Output of a DFT surrogate for known or invented materials (not simulated directly):

1. SbPSe3 (P2_1/c), neutral Sb vacancy (V(Sb)), Sb-rich: ML-r2SCAN+rVV10 energy of formation 1.57 eV
2. In0.5Al0.1875Ga0.3125As/Al0.1875Ga0.8125As on InP(001): ML-HSE06+SOC (remark: this method failed a lab check) conduction band offset Ec(second layer) − Ec(first layer) 0.19 eV
3. TiAl(101) on KBr(110) (rock salt structure): ML-r2SCAN+rVV10 with HSE06 band edges n-type Schottky barrier 1.38 eV
4. OsC3O3F2 (P3_1): ML-r²SCAN (remark: without LO-TO splitting) ω_max(Γ) 1797 cm⁻¹
5. Zn3HgS4(102) slab (I-42m), from the bulk band edges: ML-HSE06 valence band maximum below the vacuum level 6.57 eV
6. YMnOS (P4/nmm): ML-HSE06 optical permittivity ε_opt 6.43
7. Na2BaPbSb2 (Pmc2_1), at 300 K: ML-r2SCAN+rVV10 lattice contribution to thermal conductivity in the isotopically pure limit 0.83 W m⁻¹ K⁻¹
8. Mo-terminated A15-type Mo3Si(110) covered by Rh(111): ML-r2SCAN+rVV10 (remark: this method failed a lab check) interface separation energy 5.22 J m-2